Estimated by a model fitted to DFT

[ML-estimated r2SCAN+rVV10] Si2N2O(110) with a Nb3B4(001) overlayer (remark: this method failed a lab check: work of separation): ideal work of separation = 2.7 J/m^2
[ML-estimated r2SCAN+rVV10] NaBr(100) with a NiB(010) overlayer (remark: this method failed a lab check: work of separation): ideal work of separation = 0.4 J/m^2
[ML-estimated r2SCAN+rVV10] RuO2(100) with a NdZn(110) overlayer: ideal work of separation = 4.1 J/m^2
[ML-estimated r2SCAN+rVV10] CuPd(110) on a CdF2(111) substrate (remark: this method failed a lab check: a work of adhesion's change between two substrates): ideal work of separation = 0.8 J/m^2
[ML-estimated r2SCAN+rVV10] P63/mmc Ti2GaN(0001) on Fd-3m LaRh2(100): ideal work of separation = 4.1 J/m^2
[ML-estimated r2SCAN+rVV10] Cu2GeTe3(010) with a LaSe(100) overlayer: ideal work of separation = 1 J/m^2
[ML-estimated r2SCAN+rVV10] MgTe2(100) with an ErSb(100) overlayer (remark: this method failed a lab check: work of separation): ideal work of separation = 0.6 J/m^2
[ML-estimated r2SCAN+rVV10] V2GaC(10-10) with a ThGe(100) overlayer: ideal work of separation = 1.8 J/m^2